Machine-learning estimates, not calculations

When a film of C15 YPt2 (111) on cubic K2Pt (111) is calculated with ML-estimated r2SCAN+rVV10 (remark: this method failed a lab check: work of separation), the work of separation is 1.57 J m-2.
When a film of bcc W (100) on cubic RuAl (100) is calculated with ML-estimated r2SCAN+rVV10, the work of separation is 6.15 J m-2.
When a film of orthorhombic ZrPtGe (101) on rhombohedral Ba3As2O8 (0001) is calculated with ML-estimated r2SCAN+rVV10 (remark: this method failed a lab check: work of separation), the work of separation is 1.07 J m-2.
We ran ML-estimated r2SCAN+rVV10 on a film of tetragonal PbTiO3 (100) on cubic ScF3 (100) and found that its work of separation is 0.71 J m-2.